{"compound": "amorphous La3N2 (2.397 g/cm3)", "method": "ML-r²SCAN+rVV10", "remark": "a learned potential made the glass", "E-modulus [GPa]": 60}
{"compound": "amorphous Se-In-Sb (29 at.% In and 3 at.% Sb, balance Se)", "method": "ML-r²SCAN+rVV10", "remark": "a learned potential made the glass", "energy of formation [eV atom⁻¹]": -0.42}
{"compound": "Sr5P2I4(11-1)", "space_group": "P1, no. 1", "method": "ML-r²SCAN+rVV10", "surface energy [J m⁻²]": 0.42}
{"compound": "amorphous Al-Ta-Si-O (cation ratio Al:Ta:Si = 41:35:24)", "method": "ML-r2SCAN", "remark": "a learned potential made the glass", "ΔEf [eV atom⁻¹]": -3.00}